# Output of a DFT surrogate for possibly hypothetical materials

We ran ML-r2SCAN+rVV10 on Ca6NiTe2 (P-62m) and found that its plasma frequency is 1.5 eV.
When Fe₅MoPt₆ (Immm) is calculated with ML-r²SCAN, the plasma frequency is 4.1 eV.
We ran ML-r2SCAN+rVV10 on AlIr2Te6 (C2/m) and found that its plasma frequency is 2.2 eV.
When NiPd₃Sc₂Si₄ (P-4m2) is calculated with ML-r²SCAN, the plasma frequency is 4.8 eV.
When Ge₁₈In₂₇Mg₆Pd₄Sr₉Y₆ (P1) is calculated with ML-r²SCAN, the plasma frequency is 2.1 eV.
We ran ML-r²SCAN on Ca₅Cu₂Ga (I4/mcm) and found that its plasma frequency is 2.6 eV.
We ran ML-r2SCAN, from the Fermi surface on LiSb₄Zn (Cmcm) and found that its mean plasma frequency is 4.7 eV.
When GaInOY₄ (Cmcm) is calculated with ML-r2SCAN+U, the plasma frequency is 1.2 eV.
We ran ML-r²SCAN on ordered Mg₁.₅Zn₃.₅Ag (R-3m) and found that its plasma frequency is 5.7 eV.
When AgPdY₄ (P4/mcc) is calculated with ML-r²SCAN, the plasma frequency is 2.1 eV.
We ran ML-r²SCAN on Zr6Mo3IrO2 (P4/mmm) and found that its plasma frequency is 3.8 eV.
We ran ML-r2SCAN, from the Fermi surface on Co₆Mg₁₅Rh₄ (P4₁32) and found that its mean plasma frequency is 2.6 eV.
We ran ML-r²SCAN on Hf₅Pt₂Sc₁₀V₃ (P4/mbm) and found that its plasma frequency is 1.5 eV.
When Cu4La3Ge4 (Immm) is calculated with ML-r²SCAN, the plasma frequency is 2.8 eV.
When discandium carbide (P-3m1) is calculated with ML-r2SCAN+rVV10, the plasma frequency is 2.2 eV.
We ran ML-r²SCAN on Ga₃Nb₂Se₃V₄ (C2/c) and found that its plasma frequency is 1.7 eV.
We ran ML-r²SCAN on GeIn₅Mg₂ (Pbam) and found that its plasma frequency is 7.3 eV.
We ran ML-r2SCAN+U on Ba₂BiO₄ (I4/mmm) and found that its plasma frequency is 2.8 eV.
We ran ML-r²SCAN on CrNi6In (Fm-3m) and found that its plasma frequency is 3.4 eV.
We ran ML-r²SCAN on CeN₄Nb₂ (Cmcm) and found that its plasma frequency is 2.3 eV.
When Au₃Ba₃Ge₂ (Cmcm) is calculated with ML-r²SCAN, the plasma frequency is 2.0 eV.
We ran ML-r²SCAN on In₅Y₃Zn (P-62m) and found that its plasma frequency is 3.1 eV.
We ran ML-r2SCAN+rVV10 on CuSeY₂ (Cmcm) and found that its plasma frequency is 3.1 eV.
When KGa (Pnma) is calculated with ML-r²SCAN, the plasma frequency is 2.1 eV.